Estimates for ideal, clean interfaces

crystal & theory & remark & interface separation energy [J m-2] \\
\hline
PtSn$_{2}$ (110) (Fm$\bar{3}$m) on Zr$_{3}$AlN (010) (Cmcm) & ML-predicted r²SCAN+rVV10 & - & 3.4 \\
I-42d CuBSe2(110) on R3m ZrCl2(0001) & ML-predicted r²SCAN+rVV10 & - & 0.2 \\
RhTe (10$\bar{1}$0) (P6$_{3}$/mmc) on YSb (100) (Fm$\bar{3}$m) & ML-predicted r²SCAN+rVV10 & - & 0.5 \\
V (100) (Im$\bar{3}$m) on KO (010) (Cmce) & ML-predicted r²SCAN+rVV10 & this method failed a lab check: work of separation & 0.5 \\
Ag$_{3}$Sn (100) (Pmmn) on Mg$_{4}$Nb$_{2}$O$_{9}$ (0001) (P$\bar{3}$c1) & ML-predicted r²SCAN+rVV10 & this method failed a lab check: work of separation & 0.7 \\
R-3m CaCN2(11-20) on Fd-3m Si(110) & ML-predicted r²SCAN+rVV10 & - & 1.1 \\
Cu (100) (Fm$\bar{3}$m) on CuAl$_{2}$ (110) (I4/mcm) & ML-predicted r²SCAN+rVV10 & - & 3 \\
MgAg (100) (Pm$\bar{3}$m) on Y$_{2}$BiO$_{2}$ (101) (I4/mmm) & ML-predicted r²SCAN+rVV10 & - & 1.2 \\